Machine-learning estimates for possibly hypothetical materials.

We ran ML-r2SCAN+rVV10 with HSE06 band edges on 1L-PbI2/Ti2CCl2 (remark: this method failed a lab check) and found that its electron injection barrier is 0.56 eV.
When 1L-InSe/IrTe2 is calculated with ML-r2SCAN+rVV10 with HSE06 band edges (remark: this method failed a lab check), the electron injection barrier is 0.84 eV.
When 1L-WSSe (S side down)/NiTe2 is calculated with ML-r2SCAN+rVV10 with HSE06 band edges (remark: this method failed a lab check), the electron injection barrier is 0.64 eV.
When monolayer MoS2 on VS2 is calculated with ML-r2SCAN+rVV10 with HSE06 band edges (remark: this method failed a lab check), the electron injection barrier is 1.34 eV.
We ran ML-r2SCAN+rVV10 with HSE06 band edges on monolayer GaS on Ag(100) (remark: this method failed a lab check) and found that its electron injection barrier is 0.45 eV.
We ran ML-r2SCAN+rVV10 with HSE06 band edges on monolayer BiOI on Ag(110) (remark: this method failed a lab check) and found that its electron injection barrier is -0.61 eV.
We ran ML-r2SCAN+rVV10 with HSE06 band edges on 1L-PtS2/Ca2N (remark: this method failed a lab check) and found that its electron injection barrier is 0.90 eV.
We ran ML-r2SCAN+rVV10 with HSE06 band edges on 1L-SnSe2/Cu(111) (remark: this method failed a lab check) and found that its electron injection barrier is 0.02 eV.
When 1L-SnS2/Au(110) is calculated with ML-r2SCAN+rVV10 with HSE06 band edges (remark: this method failed a lab check), the electron injection barrier is 0.16 eV.
We ran ML-r2SCAN+rVV10 with HSE06 band edges on 1L-PtTe2/In(101) (remark: this method failed a lab check) and found that its electron injection barrier is 0.60 eV.
We ran ML-r2SCAN+rVV10 with HSE06 band edges on 1L-BiOCl/Ga(010) (remark: this method failed a lab check) and found that its electron injection barrier is -0.19 eV.
When monolayer TiS3 on NbSe2 is calculated with ML-r2SCAN+rVV10 with HSE06 band edges (remark: this method failed a lab check), the electron injection barrier is 0.85 eV.
When 1L-GaS/Rh(110) is calculated with ML-r2SCAN+rVV10 with HSE06 band edges (remark: this method failed a lab check), the electron injection barrier is 0.97 eV.
We ran ML-r2SCAN+rVV10 with HSE06 band edges on 1L-ZrNCl/Zn(0001) (remark: this method failed a lab check) and found that its electron injection barrier is 0.20 eV.
When 1L-MoS2/NbC(100) is calculated with ML-r2SCAN+rVV10 with HSE06 band edges (remark: this method failed a lab check), the electron injection barrier is 0.19 eV.
We ran ML-r2SCAN+rVV10 with HSE06 band edges on monolayer Bi2Se3 on CuZn(110) (remark: this method failed a lab check) and found that its electron injection barrier is -0.81 eV.
When 1L-antimonene/NiSi2(111) is calculated with ML-r2SCAN+rVV10 with HSE06 band edges (remark: this method failed a lab check), the electron injection barrier is 0.89 eV.
When 1L-MoSe2/PtTe is calculated with ML-r2SCAN+rVV10 with HSE06 band edges (remark: this method failed a lab check), the electron injection barrier is 1.01 eV.
We ran ML-r2SCAN+rVV10 with HSE06 band edges on 1L-ZrSe3/Cu(111) (remark: this method failed a lab check) and found that its electron injection barrier is 0.25 eV.
We ran ML-r2SCAN+rVV10 with HSE06 band edges on monolayer MoSe2 on CuZn(110) (remark: this method failed a lab check) and found that its electron injection barrier is 0.58 eV.
We ran ML-r2SCAN+rVV10 with HSE06 band edges on 1L-Bi2Te3/Co(0001) (remark: this method failed a lab check) and found that its electron injection barrier is -0.82 eV.
When 1L-Sb2Te3/RhTe2 is calculated with ML-r2SCAN+rVV10 with HSE06 band edges (remark: this method failed a lab check), the electron injection barrier is 0.24 eV.
We ran ML-r2SCAN+rVV10 with HSE06 band edges on 1L-ZrNCl/PdBi2 (remark: this method failed a lab check) and found that its electron injection barrier is 0.14 eV.
We ran ML-r2SCAN+rVV10 with HSE06 band edges on 1L-PtSe2/Cd(10-10) (remark: this method failed a lab check) and found that its electron injection barrier is 0.68 eV.